Machine-learning estimates, not calculations

4H-SiC, Bi on C's site next to Bi on Si's site; ML-estimated HSE06; energy lowering upon pairing, Bi_C(-1) + Bi_Si(-1) → Bi_C–Bi_Si(-2): 0.22 eV
w-AlN, complex of Fe at an Al site and La in place of one Al atom; ML-HSE06; reaction energy gain for Fe_Al(-1) + La_Al(0) → Fe_Al–La_Al(-1): 0.22 eV
β-Si3N4, P_Si substitutional defect with a single Sc atom replacing Si as its nearest neighbour; ML-predicted HSE06; association energy for P_Si(-1) + Sc_Si(-1) → P_Si–Sc_Si(-2): -0.02 eV
monoclinic HfO2, Ti_Hf-Ni_i complex; estimated HSE06; charge-conserving binding energy for Ti_Hf(0) + Ni_i(+1) → Ti_Hf–Ni_i(+1): 0.41 eV
crystalline InGaZnO4, with Ga and Zn ordered in rows, Ba occupying one In site adjacent to the In vacancy; surrogate HSE06; binding energy (positive if they attract) (Ba_In(-1) + v_In(0) → Ba_In–v_In(-1)): 1.13 eV
bixbyite In2O3, Ca_In substitution next to a manganese atom occupying an indium site; ML-HSE06; binding energy (positive if they attract) (Ca_In(0) + Mn_In(+2) → Ca_In–Mn_In(+2)): 0.49 eV
β-Ga2O3, complex of Sc at a Ga site and a Li interstitial; ML-estimated HSE06; binding energy evaluated at the conduction band's bottom: 0.06 eV
zinc-blende GaP [F-43m], substitutional S on the P sublattice next to a Se atom occupying a P site; surrogate HSE06; association energy for S_P(+1) + Se_P(+1) + 2 e⁻ → S_P–Se_P(0): -0.23 eV
alpha-quartz SiO2, one P atom in place of a host Si atom next to a single N interstitial; surrogate HSE06; binding energy with pair and constituents neutral: 4.55 eV
monoclinic ZrO2, one Ba atom in place of a host Zr atom and substitutional Ca on the Zr site on neighbouring sites; surrogate HSE06; stabilization energy of the pair in Ba_Zr(-2) + Ca_Zr(-2) → Ba_Zr–Ca_Zr(-4): -0.45 eV
Hf0.5Zr0.5O2 in hafnia's polar orthorhombic form, with Hf and Zr in alternate (001) planes, vacant Hf site next to W occupying one Hf site; estimated HSE06; binding energy of the -7 complex: -1.25 eV
wurtzite GaN [P63mc], single Sn atom replacing Ga and a single F atom replacing N on neighbouring sites; ML-estimated HSE06; binding energy for E_F pinned at the valence band's top: -1.38 eV
cubic BAs [F-43m], Re_B substitutional defect directly beside W occupying one B site; ML-HSE06; binding energy of the 0 complex: 0.64 eV
Si-I, vanadium in an interstitial position complexed with substitutional P; surrogate HSE06 hybrid DFT; complex binding energy (P_{Si}^+ + vanadium_{i}^+ -> (P_{Si}-vanadium_{i})^2+, energy released on pairing): -0.3 eV